Machine-learning estimates, not calculations

formula & method & remark & work of separation [J/m²] \\
\hline
P4/mmm TiAl(001) on Pa-3 PdAs2(111) & ML-predicted r2SCAN+rVV10 & - & 3.94 \\
NiMnSb(110)/SiO2(100) (P41212) interface & ML-predicted r2SCAN+rVV10 & this method failed a lab check: work of separation & 2.03 \\
Ni(111) on W-ended W2B(001) (CuAl2 structure) & ML-predicted r2SCAN+rVV10 & this method has passed no lab check, and failed one on pairs that react & 5.45 \\
I4/mcm Co2B(211) on Im-3m Li(100) & ML-predicted r2SCAN+rVV10 & - & 2.57 \\
SrSn2As2(0001)/BaAg5(0001) interface & ML-predicted r2SCAN+rVV10 & - & 1.02 \\
Fe(111)/TlErS2(0001) interface & ML-predicted r2SCAN+rVV10 & this method failed a lab check: work of separation & 1.05 \\
F-43m InSb(110) on Pmmm KAuO2(011) & ML-predicted r2SCAN+rVV10 & - & 0.56 \\
P63/mmc Ti2GaN(0001) on R-3m RbHoS2(0001) & ML-predicted r2SCAN+rVV10 & this method failed a lab check: work of separation & 0.37 \\
Mo(110)/ZnTe(100) interface & ML-predicted r2SCAN+rVV10 & this method failed a lab check: work of separation & 2.12 \\
Lu2Sn2O7(110)/InAs(110) interface & ML-predicted r2SCAN+rVV10 & - & 0.8 \\
SmRh(110)/TiAlN2(110) [rock salt (100)] interface & ML-predicted r2SCAN+rVV10 & - & 1.96 \\
Mo5Si3(101)/CaO2H2(0001) interface & ML-predicted r2SCAN+rVV10 & this method failed a lab check: work of separation & 0.79 \\